{"formula": "NiS₄Ti₂", "sg": "C2/m, #12", "xc": "ML-r²SCAN", "density of states at the Fermi energy [per eV per atom]": 0.316}
{"formula": "Hf₃Y₅Zn₈", "sg": "R-3m, #166", "xc": "ML-r²SCAN", "density of states at the Fermi energy [per eV per atom]": 0.67}
{"formula": "Ti2Ni3Rh3", "sg": "Pmmm", "xc": "ML-r²SCAN", "density of states at the Fermi energy [per eV per atom]": 0.563}
{"formula": "Sr4CdNi8SnSb6", "sg": "Amm2", "xc": "ML-r²SCAN", "density of states at the Fermi energy [per eV per atom]": 0.558}
{"formula": "Au₆Ba₅Ca", "sg": "Immm, #71", "xc": "ML-r²SCAN", "density of states at the Fermi energy [per eV per atom]": 0.77}
{"formula": "GePd₁₂Sc₃", "sg": "P4/mmm, #123", "xc": "ML-r²SCAN", "density of states at the Fermi energy [per eV per atom]": 0.506}
{"formula": "Ce₃Mg₂Ni₁₂Sm₃Zn₂", "sg": "C2/m, #12", "xc": "ML-r²SCAN", "density of states at the Fermi energy [per eV per atom]": 0.77}
{"formula": "GaNZr₂", "sg": "R-3m, #166", "xc": "ML-r²SCAN", "density of states at the Fermi energy [per eV per atom]": 0.351}